Rh<sub>3</sub>Ti on an a-HfO<sub>2</sub> substrate / ML-DFT (r2SCAN) (remark: a learned potential made the glass; this method failed a lab check) / Φ<sub>m</sub>,eff: 4.39 eV
Co<sub>3</sub>Si on an a-ZrO<sub>2</sub> substrate / ML-DFT (r2SCAN) (remark: a learned potential made the glass; this method failed a lab check) / Φ<sub>m</sub>,eff: 4.33 eV